# Neural-network predictions for known or invented materials (not first-principles results)

Yb3Si5 on GaP(001)
functional: ML-r2SCAN meta-GGA
interface energy: 0.0 J/m²

Sc5Si3 on ZnSe(110)
functional: ML-r2SCAN meta-GGA
interface energy: -0.9 J/m²

ZnO(10-10) covered by Mo2C
functional: ML-r2SCAN meta-GGA
interface energy: 1.7 J/m²

ZnSe(001) covered by Ag3Sn
functional: ML-r2SCAN meta-GGA
interface energy: 0.6 J/m²

Rh3Se8 on AlAs(110)
functional: ML-r2SCAN meta-GGA
interface energy: 0.5 J/m²

TiSe on CdZnTe2(001)
functional: ML-r2SCAN meta-GGA
interface energy: 0.4 J/m²

PtSi on InAs(110)
functional: ML-r2SCAN meta-GGA
interface energy: 0.7 J/m²

Cd2SeTe(110) covered by NbGe2
functional: ML-r2SCAN meta-GGA
interface energy: 1.2 J/m²

c-BN(001) covered by LaSi
functional: ML-r2SCAN meta-GGA
interface energy: 3.0 J/m²

β-Ga2O3(-201) covered by Ir2Si
functional: ML-r2SCAN meta-GGA
interface energy: 0.9 J/m²

TaCr2 on β-Ga2O3(010)
functional: ML-r2SCAN meta-GGA
interface energy: 0.7 J/m²

HfC on In2AsP(110)
functional: ML-r2SCAN meta-GGA
interface energy: 0.7 J/m²

6H-SiC(0001) covered by MoB
functional: ML-r2SCAN meta-GGA
interface energy: 2.4 J/m²

Ge(111) covered by ScB2
functional: ML-r2SCAN meta-GGA
interface energy: 1.1 J/m²

La5Si3 on ZnO(0001)
functional: ML-r2SCAN meta-GGA
interface energy: -4.1 J/m²

β-Ga2O3(-201) covered by NiB
functional: ML-r2SCAN meta-GGA
interface energy: 0.9 J/m²

AlGaN2(0001) covered by NbRh
functional: ML-r2SCAN meta-GGA
interface energy: 0.7 J/m²

BAs(001) covered by TiCr2
functional: ML-r2SCAN meta-GGA
interface energy: 0.7 J/m²

CdTe(001) covered by HfB2
functional: ML-r2SCAN meta-GGA
interface energy: 1.9 J/m²

AlGaSb2(001) covered by ScNi2Ga
functional: ML-r2SCAN meta-GGA
interface energy: 0.3 J/m²

Si(001) covered by RuZn3, with interfacial Cl
functional: ML-r2SCAN meta-GGA
interface energy: 0.5 J/m²

diamond(110) covered by YIn
functional: ML-r2SCAN meta-GGA
interface energy: 3.3 J/m²

InAs(110) covered by GdSi2
functional: ML-r2SCAN meta-GGA
interface energy: -0.4 J/m²

GaAs(001) covered by GdB2
functional: ML-r2SCAN meta-GGA
interface energy: -0.1 J/m²